Surrogate-model predictions

Task: estimate the ML-estimated r2SCAN+rVV10 result for Fm-3m Co2MnSi(111) on R-3m SmSI(0001) (remark: this method failed a lab check: work of separation).
Answer: W$_{sep}$ 0.57 J/m²

Task: estimate the ML-estimated r2SCAN+rVV10 result for the Ru(10$\bar{1}$1) (P6$_{3}$/mmc)/Zr$_{2}$Ni(101) (I4/mcm) interface.
Answer: W$_{sep}$ 5.45 J/m²

Task: estimate the ML-estimated r2SCAN+rVV10 result for P6/mmm YCo5(10-10) on P4/nmm HfSiS(001).
Answer: W$_{sep}$ 1.8 J/m²

Q: What does ML-estimated r2SCAN+rVV10 give for the InS(100) (Pnnm)/TmOI(001) (P4/nmm) interface?
A: The W$_{sep}$ is 0.2 J/m².

Task: estimate the ML-estimated r2SCAN+rVV10 result for the Cu$_{3}$Al(100) (Pmmn)/Li$_{2}$CN$_{2}$(101) (I4/mmm) interface (remark: this method failed a lab check: work of separation).
Answer: W$_{sep}$ 0.49 J/m²

Task: estimate the ML-estimated r2SCAN+rVV10 result for the SnS(100) (Pnma)/Ac$_{2}$O$_{3}$(0001) (P$\bar{3}$m1) interface.
Answer: W$_{sep}$ 0.62 J/m²

Q: What does ML-estimated r2SCAN+rVV10 give for Fm-3m Au(100) on P63/mmc Ru(0001)?
A: The W$_{sep}$ is 3.29 J/m².

Task: estimate the ML-estimated r2SCAN+rVV10 result for the Ar(100) (Fm$\bar{3}$m)/BiVO$_{4}$(010) (C2/c) interface.
Answer: W$_{sep}$ 0.17 J/m²